Machine-learning estimates, not calculations

Crystal & Symmetry & Case & Functional & Remark & Result \\
\hline
monoclinic HfO2 & P21/c & Sc occupying one Hf site immediately neighbouring Ta at a site normally held by Hf & ML-HSE06 & - & charge-neutral pair binding energy 4.29 eV \\
wurtzite AlN & - & Ge on Al's site next to interstitial Li & ML-HSE06 & - & binding energy (positive if they attract) (Fermi level at the conduction band's bottom) 1.22 eV \\
4H-SiC & P63mc & Zr on C's site next to Zr on C's site & ML-HSE06 & - & binding energy (positive if they attract) (Zr_C(0) + Zr_C(0) → Zr_C–Zr_C(0)) 0.43 eV \\
InGaZnO4 & P2/m & nearest-neighbor pair of the O vacancy and Sn in place of one Zn atom, an ordered alloy & ML-predicted HSE06 & - & binding energy, neutral complex from neutral partners 1.07 eV \\
monoclinic ZrO2 & - & nearest-neighbour configuration of a single N interstitial and an interstitial Cu atom & ML-estimated HSE06 & - & binding energy (positive if they attract) (Cu_i(-1) + N_i(-2) → Cu_i–N_i(-3)) 0.21 eV \\
h-BN & - & La on B's site next to P on B's site & estimated HSE06 & - & binding energy in the neutral charge state 1 eV \\
Al2O3 & R-3c & -3 state of Al-site Sb with an adjacent Al vacancy, corundum & ML-estimated HSE06 & - & migration enthalpy 2.53 eV \\
HfZrO4 & Pc & Ga replacing a Zr atom paired with a H interstitial, an ordered alloy & surrogate HSE06 & shallow levels aren't counted & +1/0 level relative to the VBM 0.58 eV \\